## C20H15FN2O2 in P-1
ML-r2SCAN+rVV10 results
hole mass: 9.9 m₀

## magnesium selenide in P63mc
an ML model of a calculation of effective masses (r2SCAN on HSE06's structure, without spin-orbit coupling) results
⟨mh*⟩: 1.54 m₀

## Ag3GdSe3 in R-3
ML-r2SCAN results
hole mass: 0.73 m₀

## Mn3K4F12 in I41/amd
ML-r2SCAN+U results
hole mass: 4.5 m₀

## GaMn5S6 in P21/m
ML-r2SCAN results
hole mass: 1.75 m₀

## TiCd2O4 in Pbam
ML-r2SCAN results
hole mass: 1.66 m₀

## YLa2B3N6 in P-1
ML-r2SCAN+rVV10 results
hole mass: 1.56 m₀

## UTl3Sb3S8 in R3
ML-r2SCAN+rVV10 results
hole mass: 11.9 m₀

## RbYZnS3 in Cmcm
ML-r2SCAN+rVV10, without spin-orbit coupling, averaged at 300 K, over all directions results
⟨mh*⟩: 0.98 m₀

## GaScAg2S4 in Pmn21
ML-r2SCAN results
hole mass: 1.62 m₀

## Gd2(C2O4)(HAsO4)2·4H2O in P21/c
ML-r2SCAN+U+rVV10 results
hole mass: 16.9 m₀

## Cr5KS8 in C2/m
ML-r2SCAN results
hole mass: 2.26 m₀

## PuCs3Br7 in P4/mbm
ML-r2SCAN+U+rVV10 results
hole mass: 3.6 m₀

## C2H3ClCuN in Pnma
ML-r2SCAN+rVV10 results
hole mass: 6.0 m₀

## MgCrLi4O6 in C2
ML-r2SCAN+U results
hole mass: 2.88 m₀

## CsGeB4O8 in Pmn21
ML-r2SCAN results
hole mass: 10.5 m₀

## PtI2Br2 in P-3
ML-r2SCAN+rVV10 results
hole mass: 1.86 m₀

## potassium manganese chloride in Pnma
ML-r2SCAN+U+rVV10 results
hole mass: 6.5 m₀

## C14H17NO3S in P21
ML-r2SCAN+rVV10 results
hole mass: 11.0 m₀

## Rb3Sc(TaO4)2 in P-3m1
ML-r2SCAN results
hole mass: 4.2 m₀

## InGeSbO6 in P-1
ML-r2SCAN results
hole mass: 4.0 m₀

## C6H4N4S3 in P21/c
ML-r2SCAN+rVV10 results
hole mass: 5.4 m₀

## C12H18GeNO2 in P21
ML-r2SCAN+rVV10 results
hole mass: 9.1 m₀

## Bi3BO6 in Pnma
ML-r2SCAN results
hole mass: 1.85 m₀